Estimated by a model fitted to DFT

| Formula | Method | Remark | W_sep [J/m²] |
|---|---|---|---|
| Pm-3m TiRe(110)/Cmcm Nb2B3(010) junction | ML-estimated r2SCAN+rVV10 | - | 4.62 |
| Fd-3m LaNi2(111) on Fm-3m Ag(111) | ML-estimated r2SCAN+rVV10 | - | 2.07 |
| P-31c Ti6O(10-10)/Pm-3m SmRh(110) junction | ML-estimated r2SCAN+rVV10 | - | 3.38 |
| Pm-3m PbTiO3(100)/R-3 La4Ti3O12(0001) junction | ML-estimated r2SCAN+rVV10 | - | 1.4 |
| Imm2 Cu2SnTe3(121)/P-3m1 AgScSe2(10-12) junction | ML-estimated r2SCAN+rVV10 | this method failed a lab check: work of separation | 0.52 |
| Pm-3m ThRh3(100)/P21/m ZrTe3(001) junction | ML-estimated r2SCAN+rVV10 | - | 2.47 |
| F-43m ScAuSn(100)/Cc Ga2Se3(010) junction | ML-estimated r2SCAN+rVV10 | - | 1.11 |
| P4/mmm TiAlN2(110) [rock salt (100)]/Fm-3m Ac(100) junction | ML-estimated r2SCAN+rVV10 | - | 1.42 |
| Cmcm YGe(111)/I-43d Cu15Si4(110) junction | ML-estimated r2SCAN+rVV10 | - | 2.61 |
| P63/mmc Mg(10-10) on I41/amd Sn(100) | ML-estimated r2SCAN+rVV10 | - | 1.25 |
| Fd-3m PrPt2(111)/P63/mmc Pr(0001) junction | ML-estimated r2SCAN+rVV10 | - | 2.6 |
| P-6m2 MoC(11-20) on P4/mmm BaNb4O6(001) | ML-estimated r2SCAN+rVV10 | - | 1.94 |
| Pm-3m MgPd(111)/Immm Ti3B4(001) junction | ML-estimated r2SCAN+rVV10 | - | 3.04 |
| Im-3m Mo(110) on P21/c SrBiO3(10-1) | ML-estimated r2SCAN+rVV10 | this method failed a lab check: work of separation | 3.55 |
| I4/mmm TiH2(101)/P63/mcm Hf5Al3N(0001) junction | ML-estimated r2SCAN+rVV10 | - | 2.69 |
| Fm-3m Ir(100)/Pbcn FeAl3Si2(001) junction | ML-estimated r2SCAN+rVV10 | - | 5.58 |
| P-31m Ta2N(0001)/Fm-3m LaH2(111) junction | ML-estimated r2SCAN+rVV10 | - | 2.4 |
| C2/m TaSb2(20-1) on P63/mmc Ti3Al(10-10) | ML-estimated r2SCAN+rVV10 | - | 3.03 |
| I4/mmm Pt2Si(100)/Fd-3m MgAl2O4(110) junction | ML-estimated r2SCAN+rVV10 | this method failed a lab check: work of separation | 1.24 |
| R-3m Ba3V2O8(01-12)/I-42d CuAlSe2(110) junction | ML-estimated r2SCAN+rVV10 | - | 0.81 |
| Fd-3m LaRu2(100)/Pm-3m YbIn(100) junction | ML-estimated r2SCAN+rVV10 | - | 3.11 |
| Be(0001)/BaO(001) interface | ML-estimated r2SCAN+rVV10 | this method failed a lab check: a work of adhesion's change between two substrates | 0.72 |
| Pnma Ni3B(010)/Pm-3m PdCu3(110) junction | ML-estimated r2SCAN+rVV10 | - | 4.1 |
| R-3m SmSI(0001)/Pbca ZnSb(010) junction | ML-estimated r2SCAN+rVV10 | - | 0.2 |